A fitted model's guesses for possibly hypothetical materials (not calculations)

- potassium tetrafluoroindate (KInF4) (Cmcm, #63): ML-r2SCAN meta-GGA electron band mass 0.63 m0
- Ra2SbBr (R-3m, #166): ML-r2SCAN+rVV10 electron band mass 0.41 m0
- monocalcium gallate (CaGa2O4) (P212121, #19): ML-r2SCAN meta-GGA electron band mass 0.36 m0
- NaNd3Ag2C6O18 (C2/c, #15): ML-r2SCAN+rVV10 electron band mass 1.12 m0
- Al2ZnHgSe5 (Cmmm, #65): ML-r2SCAN meta-GGA electron band mass 0.210 m0
- TbCu3Te3 (R-3): ML-r2SCAN+rVV10 electron band mass 0.61 m0
- C18H18O4S2 (C2, #5): ML-r2SCAN+rVV10 electron band mass 4.7 m0
- TlLiCu2Cl4 (I222, #23): ML-r2SCAN+rVV10 electron band mass 1.08 m0